Surrogate-model predictions

According to ML-predicted r2SCAN+rVV10, Ga(010) on top of WO3(010) (remark: this method failed a lab check: a work of adhesion's change between two substrates) has an ideal work of separation of 0.73 J/m².